Properties predicted by machine learning for known or invented materials (not simulated directly).

| Formula | Symmetry | System | Functional | Remark | Result |
|---|---|---|---|---|---|
| ScZrIr$_{2}$ | P4/mmm | (101) surface | ML-DFT-r2SCAN | - | work function 3.7 eV |
| a-Hf$_{21.4}$Si$_{5.5}$Nb$_{5.5}$O$_{67.6}$ | - | - | ML-r2SCAN with HSE06's shift | a learned potential made the glass; this method failed a lab check | predicted Tauc gap 4.5 eV |
| Y2Sc14At3N8Cl21 | P-4m2 | - | ML-DFT-r2SCAN | - | electronic permittivity by r2SCAN 4.4 |
| Ba$_{3}$Sr$_{3}$TaIn$_{3}$Ga$_{2}$ | P$\bar{6}$ | - | ML-r2SCAN+rVV10 | - | shear modulus 13 GPa |
| Ti (0001) bonded to ZnTiO$_{3}$ (0001) | - | - | ML-r2SCAN+rVV10 | this method failed a lab check | work of separation 3.0 J/m² |
| NaLi$_{2}$Sb | Fm$\bar{3}$m | Na-on-Sb antisite defect | ML-DD-RSH-CAM | further charges may be stable | transition level above valence band (0/-1) 0.8 eV |
| MgTiPt6 | Fm-3m | - | ML-DFT-r2SCAN | - | plasma frequency 4.7 eV |
| Au2ZrAl | Fm-3m | Al and Au on each other's sites, charge: 0 | ML-DFT-r2SCAN | - | energy to exchange two nearby atoms 1.0 eV |
| SiTe$_{4}$O$_{4}$F$_{20}$ | I$\bar{4}$ | - | ML-r2SCAN+rVV10 | - | hole mass 32 m_e |
| W (110) bonded to PbO (001) | - | - | ML-r2SCAN+rVV10 with HSE06 band edges | - | electron barrier 0.6 eV |
| a-Al$_{23.6}$Si$_{13.7}$B$_{4.1}$O$_{37.5}$N$_{21.1}$ | - | - | ML-DFT-r2SCAN | a learned potential made the glass | static dielectric constant 8 |
| Mg$_{4}$Te$_{3}$S | Pmm2 | Al-for-Mg substitution | an ML model of the study of a defect (r2SCAN+rVV10, against HSE06's band edges, with one trapped carrier's self-interaction removed) | further charges may be stable | defect's formation energy in mid-gap, under the growth that favours it 0.0 eV |
| amorphous Si52Sr34Y14 oxynitride with 35% N | - | - | ML-DFT-r2SCAN | a learned potential made the glass | formation energy -2.5 eV/atom |
| amorphous Mg45Si36La19 oxynitride with 29% N | - | - | ML-DFT-r2SCAN | a learned potential made the glass | formation energy -2.5 eV/atom |
| 1L-ZrS$_{2}$ contacted by Td-WTe$_{2}$ | - | - | ML-r2SCAN+rVV10 with HSE06 band edges | this method failed a lab check | electron barrier 0.3 eV |
| h-TiAl$_{2}$ | - | (110) surface | ML-DFT-r2SCAN | - | work function 4.3 eV |
| Pb$_{3}$SnTe$_{4}$ | Cmmm | - | ML-DFT-r2SCAN | - | hole mass 0.12 m_e |
| a-SbSe (atomic ratio Sb:Se = 16:84) | - | - | ML-r2SCAN+D3 | a learned potential made the glass | predicted gap without tail states 1.2 eV |
| Cs$_{2}$LaCuP$_{2}$ | C222 | - | ML-r2SCAN+rVV10 | - | shear modulus 12 GPa |
| monolayer GeSe on Pt(100) | - | - | ML-r2SCAN+rVV10 | - | unrelaxed work of separation 3.0 J/m² |
| Cs$_{2}$Ba$_{3}$Ra$_{3}$Ta$_{2}$O$_{12}$ | P$\bar{1}$ | - | ML-DFT-r2SCAN | - | mean electron effective mass 0.7 electron masses |
| GeP2N4 | Pna21 | - | ML-r2SCAN+rVV10 | - | mean electron effective mass 1.1 electron masses |
| ZrO$_{2}$ with a MoMn metal gate | - | - | ML-DFT-r2SCAN | a learned potential made the glass; this method failed a lab check | effective work function 4.1 eV |
| RaCa$_{3}$Bi$_{8}$O$_{16}$ | Pm | (001) surface | ML-DFT-r2SCAN | - | surface energy 0.4 J/m² |
| Pnma Ca2GeO4(101) on Cmc21 K2Se3(110) | - | - | ML-r2SCAN+rVV10 with HSE06 band edges | - | valence offset (film less substrate) -1.8 eV |
| amorphous Sb17As21Se49S13 | - | - | ML-r2SCAN with HSE06's shift | a learned potential made the glass; this method failed a lab check | predicted Tauc gap 1.5 eV |
| YRhN$_{2}$ | R$\bar{3}$m | Rh monovacancy | ML-r2SCAN with HSE06 band edges | further charges may be stable | transition level above valence band (0/-1) 0.5 eV |
| Sr$_{2}$AgAu$_{3}$Ga$_{4}$ | P$\bar{4}$m2 | - | ML-DFT-r2SCAN | - | bulk modulus 75 GPa |
| Ga$_{2}$O$_{3}$ (100) [C2/m] covered by SnF$_{4}$ (001) [I4/mmm] | - | - | ML-r2SCAN+rVV10 with HSE06 band edges | - | valence offset (film less substrate) -4.1 eV |
| Mg$_{2}$VGa | C2 | (100) surface | ML-DFT-r2SCAN | - | work function 3.7 eV |
| PaTaSb$_{2}$F$_{20}$ | P1 | (11$\bar{1}$) surface | ML-r2SCAN+rVV10 | - | surface energy 0.2 J/m² |
| Ba$_{4}$P$_{2}$S | Cc | - | ML-DFT-r2SCAN | without LO-TO splitting | highest zone-center phonon frequency 240 cm⁻¹ |